{"compound": "junction between YIn0.75Sc0.25O3 and NaSbO3 (substrate: NaTaO3(001))", "method": "an ML model of a dielectric-dependent hybrid + SOC", "remark": "this method failed a lab check", "electron barrier from the first layer into the second [eV]": -3.1}
{"compound": "TiTe2O6", "space_group": "C2/c", "method": "ML-r2SCAN", "static permittivity": 27}